Ag3Ge (100) surface (Pmmn, orthorhombic)
functional: ML-RPBE
ΔE_C (RPBE): 4.2 eV

Pb2P2Se6 (10-1) surface (P2_1/c, monoclinic), from the bulk band edges
functional: ML-DFT (r2SCAN)
valence band maximum below the vacuum level: 5.8 eV